Estimates, from a fitted model

For each compound: ML-estimated fusion temperature [K]; ML-estimated compression modulus [gigapascals]; ML-estimated shear modulus [GPa]
Mo25Zr21 = 2032 161 48.4
Ca2Dy = 1085 23.3 11.0
CrAgAs2S6 = 921 30.0 16.6
Co10DyTi2 = 1499 165 59
Au4LiO6F = 1019 89 33.7
Al3O8 = 1318 142 103
Mg3WN4 = 1979 121 62
Ba2H3Cl = 1134 30.9 18.8